Estimates for ideal, clean interfaces

Ca(001) bonded to diamond-type C(110) by surrogate r²SCAN+rVV10 (remark: this method failed its lab check) -> work of separation 2.8 J/m²
P63/mmc AlTi4N3(0001) on Pm-3m RuAl(110) by surrogate r²SCAN+rVV10 -> work of separation 5.29 J/m²